These calculated values have been blurred a little, so none is exact

formula & symmetry & case & method & result \\
\hline
SiC & - & Li_i carrying total charge +1, 3C & approximate r2SCAN & kinetic barrier to long-range diffusion (in all three dimensions) 2.15 eV \\
wurtzite GaN & - & Li_int in charge state +1 & approximate r2SCAN & migration enthalpy (along [0 0 1]) 1 eV \\
ferroelectric orthorhombic HfO2 & - & interstitial H atom in the first coordination shell of Ta on the Hf sublattice & approximate HSE06 & E_C − ε(-1/-2) 0.63 eV \\
silicon & - & interstitial F atom and In substituting for Si on neighbouring sites & approximate HSE06 & binding energy in the neutral charge state 1.72 eV \\
α-Al2O3 & - & first-neighbour pair formed by a single Ca atom replacing Al and Ti on the Al sublattice & approximate HSE06 & +1/0 thermodynamic level below the CBM 7.64 eV \\
HfZrO4 & Pc & Sc_Hf-Y_Hf pair, an ordered alloy & approximate HSE06 & ε(0/-2) referenced to the valence band edge 1.43 eV \\
β-Ga2O3 & - & sulfur in place of one oxygen atom next to a missing oxygen atom & approximate HSE06 & binding energy (attraction positive) for S_O(0) + v_O(+2) → S_O–v_O(+2) 0.4 eV \\